| crystal | space group | case | theory | E_vac − E_F [eV] |
|---|---|---|---|---|
| AuZr4S8 | F-43m | (100) surface | ML-r2SCAN+rVV10 | 4.78 |
| Mn5AuIr3 | Cmcm | (001) face | ML-r²SCAN | 4.54 |
| BaRhCu | P4/mbm | (100) face | ML-r²SCAN | 2.48 |
| LaAu2GeSi | P4/nmm | (001) face | ML-r²SCAN | 4.49 |
| Ti3PO | Cmcm | (010) face | ML-r²SCAN | 3.78 |
| Co5Ge | P-3m1 | (0001) face | ML-r²SCAN | 4.72 |
| Pm3Ta4V2Si10 | Amm2 | (001) face | ML-r²SCAN | 3.37 |
| TaMn3GaIr10Ru | Cmcm | (111) surface | ML-r²SCAN | 4.68 |
| Co3Pt4 | I4/mmm | (107) face | ML-r²SCAN | 5.13 |
| Li4HgPb3 | Pm | (11-1) face | ML-r2SCAN+rVV10 | 3.66 |
| Ru3Ni2Ge | Cmmm | (111) face | ML-r²SCAN | 4.72 |
| Ta2MgFe3 | P6_3/mmc | (11-20) face | ML-r²SCAN | 3.96 |